Properties predicted by machine learning for known or invented materials (not simulated directly):

Within ML-r²SCAN+rVV10 with HSE06 band edges, a MoP (0001) (P-6m2) contact on GaF3 (01-12) (R-3c) (remark: this method failed a lab check) is found to have an Ec − EF at the interface of 1.6 eV.

a W (100) (Pm-3n) contact on Ta2O5 (111) (C2/c) was studied in ML-r²SCAN+rVV10 with HSE06 band edges (remark: this method failed a lab check), where its Ec − EF at the interface equals 0.7 eV.

a NbRh3 (110) (Pm-3m) contact on RbTmS2 (10-14) (R-3m) was studied in ML-r²SCAN+rVV10 with HSE06 band edges (remark: this method failed a lab check; 4f levels left out), where its Ec − EF at the interface equals 0.9 eV.

a Ta2Te3 (20-1) (C2/m) contact on ZnS (100) (F-43m) was studied in ML-r²SCAN+rVV10 with HSE06 band edges (remark: this method failed a lab check), where its Ec − EF at the interface equals 2.6 eV.